* melt-quenched amorphous 29La2O3-25.8SnO2-23.2WO3-21.9SiO2 (mol%): ML-r2SCAN+rVV10 (remark: a learned potential made the glass) Young's modulus E 74 GPa